Estimates for ideal, clean interfaces

film of Hf<sub>3</sub>AlN(001) (Cmcm) on TiAl(101) (P4/mmm); ML-r²SCAN+rVV10; work of separation: 3.22 J/m²
film of NdCd(110) (Pm-3m) on BaMoO<sub>4</sub>(001) (I4<sub>1</sub>/a); ML-r²SCAN+rVV10 (remark: this method failed a lab check: work of separation); work of separation: 1.21 J/m²
film of Fe<sub>2</sub>B(211) (I4/mcm) on Pd(110) (Fm-3m); ML-r²SCAN+rVV10; work of separation: 4.06 J/m²
Ru(0001) bonded to B-terminated ReB<sub>2</sub>(0001) (rhenium diboride structure); ML-r²SCAN+rVV10 (remark: this method has passed no lab check, and failed one on pairs that react); work of separation: 3.98 J/m²
Fd-3m ZnAl2S4(110) on Pnma ScAlO3(100); ML-r²SCAN+rVV10; work of separation: 1.04 J/m²
film of Ta<sub>3</sub>B<sub>2</sub>(100) (P4/mbm) on KAuO<sub>2</sub>(011) (Pmmm); ML-r²SCAN+rVV10 (remark: this method failed a lab check: work of separation); work of separation: 4.72 J/m²
film of MoS<sub>2</sub>(0001) (R3m) on KSmS<sub>2</sub>(0001) (R-3m); ML-r²SCAN+rVV10; work of separation: 0.24 J/m²
Sr(001) on V-ended VB2(0001) (aluminium diboride structure); ML-r²SCAN+rVV10 (remark: this method has passed no lab check, and failed one on pairs that react); work of separation: 1.61 J/m²